# Approximate values from a learned model for known or invented materials (not first-principles results)

Formula, Symmetry, Functional, Clamped-ion polarisability [Å³ per formula unit]
SrNiIrO6, No. 149, ML-HSE06, 19.1
Sr2CdZnSe4, No. 121, ML-r2SCAN and r2SCAN+rVV10, 30.6